Estimates for ideal, clean interfaces

SiO₂ (100) (P4₁2₁2) covered by orthorhombic BaB₂Se₆ (001) / ML-estimated r2SCAN+rVV10 / separation work 0.97 J/m^2
Ca (111)/N-ended MoN (112̄0) stack / ML-estimated r2SCAN+rVV10 (remark: this method has passed no lab check, and failed one on pairs that react) / ideal work of separation (W_sep) 2.64 J/m^2
perovskite GdGaO₃ (001) covered by zinc-blende AlSb (110) / ML-estimated r2SCAN+rVV10 / separation work 1.19 J/m^2
pyrochlore Bi₂Ir₂O₇ (100) covered by tetragonal Ta₂Se (001) / ML-estimated r2SCAN+rVV10 / separation work 0.52 J/m^2
rhombohedral RbNdO₂ (101̄4) covered by fcc Pt (110) / ML-estimated r2SCAN+rVV10 (remark: this method failed a lab check: work of separation) / separation work 1.51 J/m^2
La(111) on Ta2Si(112) (CuAl2 structure) / ML-estimated r2SCAN+rVV10 (remark: this method has passed no lab check, and failed one on pairs that react) / ideal work of separation (W_sep) 2.92 J/m^2
rhombohedral Ge₄As₂Te₇ (0001) covered by hexagonal Nb₂GaC (0001) / ML-estimated r2SCAN+rVV10 (remark: this method failed a lab check: work of separation) / separation work 2.3 J/m^2
monoclinic NdSe₂ (100) covered by monoclinic TaSb₂ (201̄) / ML-estimated r2SCAN+rVV10 (remark: this method failed a lab check: work of separation) / separation work 0.61 J/m^2
cubic ZrN (100) covered by fcc Cu (110) / ML-estimated r2SCAN+rVV10 / separation work 2.15 J/m^2
cubic ZrRh₃ (100) covered by bcc Li (100) / ML-estimated r2SCAN+rVV10 / separation work 2.94 J/m^2
orthorhombic Ca₂SnO₄ (101) covered by L12 NbIr₃ (110) / ML-estimated r2SCAN+rVV10 (remark: this method failed a lab check: work of separation) / separation work 2.37 J/m^2
antifluorite K₂Te (111) covered by rhombohedral Ba₃Nb₂O₈ (0001) / ML-estimated r2SCAN+rVV10 / separation work 0.75 J/m^2
cubic YMg (110) covered by trigonal TiTe₂ (0001) / ML-estimated r2SCAN+rVV10 / separation work 1.62 J/m^2
AlB2-type YSi₂ (112̄0) covered by tetragonal FePd (101) / ML-estimated r2SCAN+rVV10 / separation work 2.7 J/m^2
hexagonal WC (101̄0) covered by orthorhombic LaRh (001) / ML-estimated r2SCAN+rVV10 / separation work 3.37 J/m^2
cubic NiMnSb (111) covered by orthorhombic PdGe (101) / ML-estimated r2SCAN+rVV10 / separation work 2.88 J/m^2
monoclinic AlWO₄ (201̄) covered by orthorhombic V₃B₄ (001) / ML-estimated r2SCAN+rVV10 (remark: this method failed a lab check: work of separation) / separation work 2.12 J/m^2
P-3m1 MgBe2N2(0001) on R-3m B(10-11) / ML-estimated r2SCAN+rVV10 / separation work 2.37 J/m^2
Im-3m Mo(100) on I4/m Nb4N5(001) / ML-estimated r2SCAN+rVV10 / separation work 5.24 J/m^2
P-4m2 AlInP2(001) [zincblende (100)] on P-4m2 InGaAs2(100) [zincblende (110)] / ML-estimated r2SCAN+rVV10 / separation work 0.74 J/m^2
C40 NbGe₂ (0001) covered by cubic YPt₃ (111) / ML-estimated r2SCAN+rVV10 / separation work 3.41 J/m^2
Pd (001)/Si-ended La₂SiO₅ (010) stack / ML-estimated r2SCAN+rVV10 (remark: this method failed a lab check: a work of adhesion's change between two substrates) / ideal work of separation (W_sep) 0.98 J/m^2
orthorhombic Y₃TaO₇ (110) covered by hexagonal VP (101̄0) / ML-estimated r2SCAN+rVV10 (remark: this method failed a lab check: work of separation) / separation work 1.23 J/m^2
kagome CoSn (202̄1) covered by D0a TaNi₃ (001) / ML-estimated r2SCAN+rVV10 / separation work 3.35 J/m^2
cubic RbAu (110) covered by tetragonal Cu₂S (100) / ML-estimated r2SCAN+rVV10 / separation work 0.76 J/m^2
tetragonal WSi₂ (001) covered by hexagonal Tb (0001) / ML-estimated r2SCAN+rVV10 / separation work 3.72 J/m^2
Pd(111) on Na2O(111) (antifluorite structure) / ML-estimated r2SCAN+rVV10 (remark: this method failed a lab check: a work of adhesion's change between two substrates) / ideal work of separation (W_sep) 0.75 J/m^2
Fm-3m VH2(110) on Fm-3m Ni(111) / ML-estimated r2SCAN+rVV10 / separation work 3.62 J/m^2
P4/mbm Mo3B2(201) on Fm-3m TiN(100) / ML-estimated r2SCAN+rVV10 / separation work 2.36 J/m^2
Pnnm CuSe2(001) on Pm-3m NbRh3(100) / ML-estimated r2SCAN+rVV10 / separation work 3.6 J/m^2
orthorhombic Au₂O₃ (100) covered by rhombohedral ScCl₃ (0001) / ML-estimated r2SCAN+rVV10 / separation work 0.26 J/m^2
perovskite KMgH₃ (110) covered by tetragonal NbPd₃ (001) / ML-estimated r2SCAN+rVV10 (remark: this method failed a lab check: work of separation) / separation work 1.97 J/m^2